# Machine-learning estimates for known or invented materials (not calculations)

Within ML-r2SCAN+rVV10, monoclinic Hf1 Se3 Sn1 [P2_1/m] is found to have a predicted band-gap energy of 0.4 eV. the CdMgSe (87.5% Cd)–HgSSe (6.25% Se) heterointerface grown on GaAs(001) was studied in ML-HSE06 + spin-orbit coupling (remark: this method failed a lab check), where its electron barrier from Cd0.875Mg0.125Se into HgS0.9375Se0.0625 equals -1.0 eV. N incorporated on the O sublattice (NO) in rhombohedral silver indium oxide [R-3m] (in the growth that favours it most) was studied in ML-r2SCAN with HSE06 band edges (remark: further charges may be stable), where its defect formation energy at mid-gap equals 4.7 eV. The (100) surface plane of tetragonal Ge2 La1 Pt2 [P4/nmm] was studied in ML-r²SCAN, where its workfunction equals 4.0 eV. A neutral Mn vacancy defect (VMn) in orthorhombic manganese monoboride [Pnma] (Mn-rich) was studied in ML-r²SCAN, where its defect formation energy equals 2.9 eV. Within ML-r2SCAN+rVV10 with HSE06 band edges, single-layer MoTe2 supported on Ag (110) (remark: this method failed a lab check) is found to have an n-type barrier height of 0.4 eV. the BaSnO3–YInO3 heterointerface grown on KTaO3(001) was studied in an ML model of a dielectric-dependent hybrid + spin-orbit coupling (remark: this method failed a lab check), where its electron barrier from BaSnO3 into YInO3 equals 2.0 eV. Within ML-HSE, triclinic B1 Ba1 Be2 F3 O3 [P-1] is found to have a predicted band-gap energy of 8.4 eV. a NiSi2 (111) [Fm-3m]/BeO (0001)A [P6_3mc] stack was studied in ML-r2SCAN+rVV10 (remark: this method failed a lab check), where its separation work equals 1.4 J m-2. the SiGe (37.5% Ge)–SiSn (3.125% Sn) heterointerface grown on Si(110) was studied in ML-HSE06 + spin-orbit coupling (remark: this method failed a lab check), where its hole barrier from Si0.625Ge0.375 into Si0.96875Sn0.03125 equals 0.3 eV. LiGa (111) [Fd-3m] deposited on ZnSnAs2 (100) [I-42d] was studied in ML-r2SCAN+rVV10 with HSE06 band edges (remark: this method failed a lab check), where its n-type barrier height equals 0.2 eV. Within ML-r2SCAN+rVV10, rhombohedral Cl1 Cs2 La1 O12 Sb4 [R-3] is found to have a predicted band-gap energy of 3.0 eV.